Surrogate-model predictions:

trigonal B₂O₃(01-11) covered by cubic TaN(100) by ML-r²SCAN+rVV10 (remark: this method failed a lab check) -> ideal work of separation 0.73 J/m2
KTaO₃/PbHf₀.₅Ti₀.₅O₃ heterojunction, coherently strained to (001)-oriented KTaO₃ by an ML model of a dielectric-dependent hybrid + SOC (remark: this method failed a lab check) -> conduction band discontinuity ΔEc (positive if higher in PbHf₀.₅Ti₀.₅O₃) 0.45 eV